ML-r²SCAN+rVV10 predicts that NSeI (P2_1/c) (at 300 K) has a heat-capacity-weighted mean anharmonic linewidth relative to frequency (%) of 5.83.
ML-r²SCAN+rVV10 predicts that Mg9Ga3BiTe3As10 (Pm) (at 300 K) has a heat-capacity-weighted mean anharmonic linewidth relative to frequency (%) of 1.05.
ML-r²SCAN+rVV10 predicts that AgYCdTe3 (P2_1/m) (at 300 K) has a heat-capacity-weighted mean anharmonic linewidth relative to frequency (%) of 4.60.
ML-r²SCAN gives Ca4In6S13 (Iba2) (at 300 K) a heat-capacity-weighted mean anharmonic linewidth relative to frequency (%) of 3.65.
ML-r²SCAN gives RuBaSbO6 (P312) (at 300 K) a heat-capacity-weighted mean anharmonic linewidth relative to frequency (%) of 1.13.
ML-r²SCAN gives NbTlO4 (P2/c) (at 300 K) a heat-capacity-weighted mean anharmonic linewidth relative to frequency (%) of 2.16.
ML-r²SCAN+U predicts that MnBi2MgO6 (R3) (at 300 K) has a heat-capacity-weighted mean anharmonic linewidth relative to frequency (%) of 3.86.
ML-r²SCAN+rVV10 predicts that BaPbBr4 (P4/mmm) (at 300 K) has a heat-capacity-weighted mean anharmonic linewidth relative to frequency (%) of 6.19.